Estimates from a network trained on simulations for real and hypothetical materials (not first-principles results).

| Compound | Symmetry | Case | Method | Remark | Result |
|---|---|---|---|---|---|
| Li2HgBi | I4/mmm | - | ML-r2SCAN | - | Drude plasma energy ħΩ_p 6.23 eV |
| C$_{12}$H$_{17}$NO$_4$ | C2/c | - | ML-HSE06 | - | predicted E$_{gap}$ 4.66 eV |
| amorphous Ti83Nb10Si5La2 oxide | - | - | ML-r2SCAN+rVV10 | a learned potential made the glass | mass density (ρ) 3.99 g/cc |
| Rh$_2$Yb$_3$Ba$_9$N$_4$ | P$\bar{3}$1m | (0001)-oriented surface | ML-r2SCAN | - | work function φ 2.70 eV |
| single-layer tin diselenide/cobalt(10$\bar{1}$0) interface | - | - | ML-r2SCAN+rVV10 | - | energy per unit area to separate the interface into unrelaxed slabs 4.91 J m⁻² |
| HKO$_8$P$_2$Zn$_2$ | No. 2 | - | ML-r2SCAN | - | effective mass (holes) 9.4 mₑ |
| glassy Sb$_{14}$Si$_9$S$_7$Se$_{52}$Te$_{18}$ | - | - | ML-r2SCAN+D3 | a learned potential made the glass | predicted energy gap excluding band tails 1.32 eV |
| aluminum antimonide/AlAsSb (50% Sb), pseudomorphic on InAs$_{0.75}$P$_{0.25}$(110) | - | - | ML-HSE06+SOC | this method failed a lab check | band offset VBM(AlSb) − VBM(AlAs$_{0.5}$Sb$_{0.5}$) 0.36 eV |
| Rh$_3$AmCa$_2$O$_8$ | R3m | - | ML-r2SCAN | - | electron band mass 11.9 mₑ |
| Cd$_3$(BO$_3$)$_2$ (cadmium orthoborate) | R$\bar{3}$c | (0001)-oriented surface | ML-r2SCAN | - | specific surface energy 0.58 J m⁻² |
| perovskite lanthanum tungsten nitride | - | - | ML-r2SCAN | - | effective mass (holes) 1.23 mₑ |
| BaRaO2F7 | Cmmm | - | ML-r2SCAN+rVV10 | - | formation energy -2.38 eV/atom |
| R-3m SrSn2As2(0001) on F-43m ZnTe(110) | - | - | ML-r2SCAN+rVV10 with HSE06 band edges | this method failed a lab check | n-SBH 0.84 eV |
| Ga$_3$LuCaO$_7$ | Cmm2 | - | ML-r2SCAN | - | electron band mass 0.39 mₑ |
| Al$_2$Ga$_2$Sr | I4/mmm | (105)-oriented surface | ML-r2SCAN | - | specific surface energy 0.87 J m⁻² |
| Mn$_9$Si$_4$B$_2$ | I$\bar{4}$2m | (110)-oriented surface | ML-r2SCAN | - | specific surface energy 1.92 J m⁻² |
| Pd$_5$(SO$_3$)$_2$(SO$_4$)(OH)$_4$·2H$_2$O | P2$_1$/m | - | ML-r2SCAN+U | - | electron band mass 8.6 mₑ |
| ordered Cs$_{0.75}$Rb$_{0.25}$BeH$_3$ | Pnma | - | ML-r2SCAN | - | formation energy -0.33 eV/atom |
| Co$_2$ZrAg(110) surface | #225 | - | ML-r2SCAN | - | work function φ 4.15 eV |
| YAlAu2 | Pmmn | - | ML-LDA | - | bulk modulus K 119 GPa |
| ZnPd$_2$Sc$_3$ | P4/mmm | - | ML-r2SCAN | - | bulk resistivity at room temperature 18.7 μΩ-cm |
| BiCr$_{17}$Al$_3$P$_6$O$_{51}$ | P$\bar{3}$1m | - | ML-r2SCAN+U | - | Drude plasma energy ħΩ_p 0.43 eV |
| ordered YSe$_{0.8}$Te$_{0.2}$ | R$\bar{3}$m | - | ML-PBEsol | - | bulk resistivity at room temperature 47 μΩ-cm |
| SnZrO$_4$ | Cmmm | Ag interstitial | an ML model of the study of a defect (r2SCAN, against HSE06's band edges) | further charges may be stable | defect formation energy at mid-gap under the most favorable growth conditions 3.40 eV |
| PaLaTe$_4$ | R$\bar{3}$m | Pa self-interstitial, under the most favorable growth conditions for the defect | ML-r2SCAN with HSE06 band edges | further charges may be stable | formation energy ΔE$_f$ with the Fermi level at the center of the bandgap 1.24 eV |
| Pt$_2$CoRbCsSe$_4$ | Fmmm | - | ML-HSE06 | - | predicted E$_{gap}$ 1.78 eV |
| Y3PoI7 | P3m1 | - | ML-HSE06 | - | predicted E$_{gap}$ 2.54 eV |
| CaTiS$_3$ (calcium titanium sulfide) | P1 | (01$\bar{1}$)-oriented surface | ML-r2SCAN+D4 | - | specific surface energy 0.50 J m⁻² |
| Hf3Th2Si3O16 | C2/m | - | ML-r2SCAN | - | bulk modulus K 183 GPa |
| TcTe$_2$ (technetium ditelluride) | P$\bar{1}$ | - | ML-r2SCAN+rVV10 | - | κ$_L$ (avg., isotopically pure, 300 K, r2SCAN-BTE) 13.2 W/m-K |
| Hf$_4$Te$_5$ | P6$_3$/mmc | (10$\bar{1}$0)-oriented surface | ML-RPBE | - | fluorine adsorption energy calculated with the RPBE functional -2.53 eV |
| monoclinic HZO(001) [ferroelectric hafnia (100)] on top of TiP$_2$S$_6$(110) | - | - | ML-r2SCAN+rVV10 with HSE06 band edges | - | band offset VBM(HfZrO$_4$) − VBM(TiP$_2$S$_6$) -1.74 eV |